Learned estimates of DFT results for possibly hypothetical materials (not simulated directly)

[ML-r2SCAN+rVV10] Cr(110) on ZnWO4(010) (wolframite structure) (remark: this method failed a lab check): work of separation = 1.8 J/m²
[ML-r2SCAN+rVV10] Mg(0001)/MoN-terminated MoN(11−20) (remark: this method failed a lab check): work of separation = 2.4 J/m²
[ML-r2SCAN+rVV10] K(110)/La2SiO5(100) (remark: this method failed a lab check): work of separation = 0.5 J/m²
[ML-r2SCAN+rVV10] Rh(111)/W2C(101) (remark: this method failed a lab check): work of separation = 4.7 J/m²
[ML-r2SCAN+rVV10] Tl(0001)/Re-terminated ReB2(0001) (remark: this method failed a lab check): work of separation = 2.0 J/m²
[ML-r2SCAN+rVV10] In(101)/Y2O3(110) (remark: this method failed a lab check): work of separation = 0.9 J/m²
[ML-r2SCAN+rVV10] Mg(0001)/V-terminated V3Si(111) (remark: this method failed a lab check): work of separation = 2.2 J/m²
[ML-r2SCAN+rVV10] TiN(001)/RuB2(110) (remark: this method failed a lab check): work of separation = 2.1 J/m²